Values estimated by a neural network for possibly hypothetical materials (not simulated directly).

NaLiPuS₃ in P2₁/m, no. 11 was studied in ML-r2SCAN meta-GGA, where its hole effective mass m_p* equals 2.38 m0.

Within ML-r2SCAN meta-GGA, a (010)-oriented Sr₂Eu₃MgGa₅ surface in Cmcm, no. 63 is found to have a surface energy of 0.51 J/m^2.

tetragonal Co₂B (101) deposited on rhombohedral B (011̄2) was studied in ML-r2SCAN+rVV10 with HSE06 band edges (remark: this method failed a lab check), where its n-type barrier height equals 1.45 eV.

the zinc-blende ZnTe (110)/cubic GaP (110) interface, lattice match 2 was studied in ML-r2SCAN+rVV10 with HSE06 band edges, where its valence band offset ΔE_v (positive if lower in GaP) equals 0.15 eV.

Within ML-DD-RSH-CAM, Sn on As's site in Rb5TaTl2As4 in P-421m (remark: further charges may be stable) is found to have a (0/−) level relative to the valence band maximum of 0.94 eV.

The (10-10) surface of Ta2BeCuO7 in P63/mmc was studied in ML-r2SCAN+rVV10, where its valence band maximum below the vacuum level equals 6.69 eV.

Interstitial N in YAlN2 in P3m1 was studied in ML-r2SCAN with HSE06 band edges (remark: further charges may be stable), where its (0/−) level relative to the valence band maximum equals 1.52 eV.

A neutral oxygen vacancy (V(O)) in YbH₂P₂O₇ in Imma, no. 74 (O-rich limit) was studied in ML-r2SCAN meta-GGA, where its defect formation energy equals 3.33 eV.